Estimated by a model fitted to DFT

Q: What does ML-r2SCAN+rVV10 give for PdCu₃(111) (Pm3̄m) on a Cr(110) (Im3̄m) substrate?
A: The work of separation is 3.9 J/m².

Q: What does ML-r2SCAN+rVV10 give for CuInSe₂(110) (I4̄2d) on a RbSmS₂(0001) (R3̄m) substrate?
A: The work of separation is 0.2 J/m².

Task: estimate the ML-r2SCAN+rVV10 result for C2/m Nb2Se(001) on Ia-3 Sc2O3(110) (remark: this method failed a lab check: work of separation).
Answer: work of separation 1.2 J/m²

Task: estimate the ML-r2SCAN+rVV10 result for CaS(100) (Fm3̄m) on a MnF₂(100) (P4₂/mnm) substrate.
Answer: work of separation 0.6 J/m²

Q: What does ML-r2SCAN+rVV10 give for Cu₃Al(100) (Pmmn) on a Ti₂O₃(0001) (R3̄c) substrate?
A: The work of separation is 2.1 J/m².

Task: estimate the ML-r2SCAN+rVV10 result for F-43m SiGe(110) on R-3 ZnPtF6(01-12).
Answer: work of separation 1.6 J/m²

Task: estimate the ML-r2SCAN+rVV10 result for R-3m RbErO2(0001) on Fm-3m K2PtCl6(111).
Answer: work of separation 0.5 J/m²

Task: estimate the ML-r2SCAN+rVV10 result for TiC(100) (Fm3̄m) on an YCuS₂(100) (Pnma) substrate (remark: this method failed a lab check: work of separation).
Answer: work of separation 0.6 J/m²

Q: What does ML-r2SCAN+rVV10 give for FeNi₃(111) (Pm3̄m) on a TiSi₂(001) (Fddd) substrate?
A: The work of separation is 4.4 J/m².

Q: What does ML-r2SCAN+rVV10 give for Ti₂AlC(0001) (P6₃/mmc) on a NdAlO₃(101̄4) (R3̄c) substrate (remark: this method failed a lab check: work of separation)?
A: The work of separation is 2.7 J/m².

Task: estimate the ML-r2SCAN+rVV10 result for CaF₂(111) (Fm3̄m) on a SrUO₄(011̄2) (R3̄m) substrate.
Answer: work of separation 1.1 J/m²

Task: estimate the ML-r2SCAN+rVV10 result for Ta₂Si(112) (I4/mcm) on a CdCN₂(011̄2) (R3̄m) substrate (remark: this method failed a lab check: work of separation).
Answer: work of separation 2.1 J/m²

Task: estimate the ML-r2SCAN+rVV10 result for Ag(110) (Fm3̄m) on a Rh₂P(111) (Fm3̄m) substrate.
Answer: work of separation 2.1 J/m²

Q: What does ML-r2SCAN+rVV10 give for ZrSi(001) (Cmcm) on a ScTaO₄(010) (P2/c) substrate (remark: this method failed a lab check: work of separation)?
A: The work of separation is 1.2 J/m².

Task: estimate the ML-r2SCAN+rVV10 result for RuAl(100) (Pm3̄m) on a MgB₄(101) (Pnma) substrate (remark: this method failed a lab check: work of separation).
Answer: work of separation 4 J/m²

Q: What does ML-r2SCAN+rVV10 give for TmAu(111) (Pm3̄m) on a BaCu₂Se₂(101) (Pnma) substrate (remark: this method failed a lab check: work of separation)?
A: The work of separation is 2 J/m².

Task: estimate the ML-r2SCAN+rVV10 result for YB₂(112̄0) (P6/mmm) on a TiAlN₂(110) (P4/mmm) [rock salt (100)] substrate.
Answer: work of separation 2 J/m²

Q: What does ML-r2SCAN+rVV10 give for NbP(101) (I4₁md) on a ZrPtGe(101) (Pnma) substrate?
A: The work of separation is 3.2 J/m².

Task: estimate the ML-r2SCAN+rVV10 result for Fm-3m HfC(100) on P42/mnm IrO2(110).
Answer: work of separation 2.6 J/m²

Q: What does ML-r2SCAN+rVV10 give for Sr₂TiO₄(001) (I4/mmm) on a BaO₂(001) (I4/mmm) substrate?
A: The work of separation is 1.2 J/m².

Task: estimate the ML-r2SCAN+rVV10 result for Nb₅Se₄(100) (I4/m) on a SnTe(100) (Fm3̄m) substrate (remark: this method failed a lab check: work of separation).
Answer: work of separation 0.3 J/m²

Q: What does ML-r2SCAN+rVV10 give for ScPO₄(110) (I4₁/amd) on a BeSiN₂(100) (Pna2₁) substrate?
A: The work of separation is 1 J/m².

Task: estimate the ML-r2SCAN+rVV10 result for P-4m2 InGaSb2(001) [zincblende (100)] on Pnnm CaCl2(100).
Answer: work of separation 0.2 J/m²

Q: What does ML-r2SCAN+rVV10 give for NbAu₂(112̄0) (P6/mmm) on a BaNiF₆(112̄0) (R3̄m) substrate (remark: this method failed a lab check: work of separation)?
A: The work of separation is 2.2 J/m².

Q: What does ML-r2SCAN+rVV10 give for YOF(0001) (R3̄m) on a CoF₂(100) (P4₂/mnm) substrate?
A: The work of separation is 0.7 J/m².

Task: estimate the ML-r2SCAN+rVV10 result for Ta₂C(011̄1) (P3̄m1) on a Ge(100) (Fd3̄m) substrate (remark: this method failed a lab check: work of separation).
Answer: work of separation 2.4 J/m²

Task: estimate the ML-r2SCAN+rVV10 result for a CuZn(110)/YB-terminated YB₂(112̄1) (aluminium diboride type) stack (remark: this method has passed no lab check, and failed one on pairs that react).
Answer: work of separation 2.6 J/m²

Task: estimate the ML-r2SCAN+rVV10 result for TaN(112̄0) (P6̄2m) on a CaAg(010) (Cmcm) substrate.
Answer: work of separation 1.9 J/m²

Task: estimate the ML-r2SCAN+rVV10 result for a Sb(0001)/SrHfO₃(001) (orthorhombic perovskite type) stack (remark: this method failed a lab check: a work of adhesion's change between two substrates).
Answer: work of separation 0.5 J/m²

Q: What does ML-r2SCAN+rVV10 give for P63/mmc Re(10-11) on Fm-3m Rh(111)?
A: The work of separation is 5.6 J/m².

Task: estimate the ML-r2SCAN+rVV10 result for a Re(0001)/RhSi(110) (FeSi type) stack (remark: this method has passed no lab check, and failed one on pairs that react).
Answer: work of separation 3.8 J/m²

Q: What does ML-r2SCAN+rVV10 give for NbIr(101) (P4/mmm) on an YPt₃(111) (Pm3̄m) substrate?
A: The work of separation is 4.6 J/m².